Machine-learning estimates, not calculations

With ML-estimated r²SCAN+rVV10, we obtain for a Rh(100)/Hf5Ge3(10-11) junction a work of separation of 5.14 J/m².
Calculations on a NbRh3(100)/rhombohedral BaTiO3(11-20) junction with ML-estimated r²SCAN+rVV10 (remark: this method failed a lab check: work of separation) yield a work of separation of 1.86 J/m².